Machine-learning estimates, not calculations

ML-predicted HSE06 predicts that Al at a site normally held by Ga in the first coordination shell of substitutional Nb on the Ga site in β-Ga2O3 has a stabilization energy of the pair in Al_Ga(0) + Nb_Ga(0) → Al_Ga–Nb_Ga(0) of 0.01 eV.